To the reader: each result here is what a machine-learned model estimates the named functional would give, not a calculation or measurement. Some random noise has been added.

Entry for a pair made of an Y substitutional and O at an interstitial site in diamond cubic silicon: ML-hybrid DFT (HSE06) binding energy (energy released on pairing) for neutral pair from neutral constituents = 1.6 eV.
Turning to the defect in diamond cubic Si (Fd-3m) made by adding a single vanadium interstitial to a complex of one vacancy and three B on adjoining lattice sites (remark: all defects neutral), the ML-hybrid DFT (HSE06) stepwise interstitial binding energy amounts to about 3.51 eV.
The segregation energy (final minus initial energy as the dopant leaves the semiconductor interior for the best interface site) that ML-DFT (r2SCAN) assigns to an interstitial Li atom located at the SiGe (110)/ZrGe2 boundary (remark: an idealized interface) is about -0.6 eV.
Evaluating the energy of segregation (dopant at the optimal interface site minus dopant in the semiconductor) for the ZrSi2/Ge (111) interface with an extra Nb atom between lattice sites (remark: an idealized interface) with ML-DFT (r2SCAN) gives about -2.3 eV.
Result for Co on Si's site next to interstitial vanadium in 3C-SiC (F-43m), ML-hybrid DFT (HSE06) level, E_b for neutral defects (> 0 is attractive): 3.35 eV.
Within ML-DFT (r2SCAN), the interface segregation energy (referenced to the dopant inside the semiconductor, negative if the best interface site attracts it) for Se on the Si sublattice at the interface of Y2O3 on Si (001) (remark: an idealized interface; a learned potential made the glass) comes to about -1.1 eV.
Evaluating the association energy (neutral pair from neutral constituents, isolated defects minus complex) for the Sb_O–Hf_N center in Si₂N₂O (Cmc2₁, no. 36) with ML-hybrid DFT (HSE06) gives 1.4 eV.
Within ML-DFT (r2SCAN), the relaxed work of separation (cost per unit area of detaching the film, with the impurity on the more favourable face) for Sb (0001) deposited over 1.0e15 atoms/cm² of F on Al2O3 (0001) (corundum type) (remark: not checked against measurements) comes to 1.3 J/m2.
If ML-hybrid DFT (HSE06) is used for a defect pair of substitutional H and a Ti interstitial defect in diamond cubic Si (No. 227), the resulting binding energy of the complex for neutral pair from neutral constituents (> 0 is attractive) is 3.0 eV.
The entry for the interface between CuAu (101) and B-terminated aluminium diboride-structured NbB2 (0001) containing N at a dose of 8.0e14 cm^-2 (remark: this method has passed no lab check, and failed one on pairs that react) records the ML-r²SCAN+rVV10 relaxed work of separation as about 0.67 J/m2.
The interstitial-to-cluster binding energy obtained with ML-hybrid DFT (HSE06) for a single Zn2V defect in diamond cubic Si (#227) after capturing an extra Al atom between lattice sites (remark: all defects neutral) is 3.7 eV.
We consider the Ta$_{\mathrm{i}}$–B$_{\mathrm{i}}$ center in fluorite CeO$_2$, for which the ML-hybrid DFT (HSE06) binding energy (positive if they attract) (between neutral defects) is -0.9 eV.
System: Ag (111) on Ti-terminated Mn5Si3-structured Ti5Si3 (10-11) with 1/3 ML of Si trapped beneath the film (remark: this method has passed no lab check, and failed one on pairs that react); functional: ML-r²SCAN+rVV10; work of separation (relaxed, with the impurity staying on whichever surface gives the lower energy): about 1.9 J/m2.
The ML-r²SCAN+rVV10 result for the interfacial work of separation (both surfaces relaxed, impurity retained by the one that binds it more strongly) of Mo (110) in contact with rock salt-structured ZrN (110) across an interface containing 3.4 O atoms per square nanometre (remark: this method has passed no lab check, and failed one on pairs that react) is 2.5 J/m2.
With exchange and correlation described by ML-hybrid DFT (HSE06), the binding energy (positive if they attract) (between neutral defects) for Sb on P's site next to Sb on P's site in zinc-blende InP (F-43m) is 0.1 eV.
For the Mn_i defect at the Ge (001) face beneath a layer of RhGe (remark: an idealized interface), the ML-DFT (r2SCAN) interfacial segregation energy (energy at the preferred interface site, taking the semiconductor interior as zero) is -3.14 eV.
The ML-DFT (r2SCAN) result for the dopant segregation energy of the Fe_i defect at the Ta2AlC/Si (111) interface (remark: an idealized interface) is -2.62 eV.
